Estimated by a model fitted to DFT

## baddeleyite-type hafnium oxide, defect pair of calcium incorporated on the hafnium sublattice and vanadium in an interstitial position
estimated hybrid DFT (HSE06) results
binding energy (positive if they attract) (Fermi level at the host's own trapped hole's level): 0.42 eV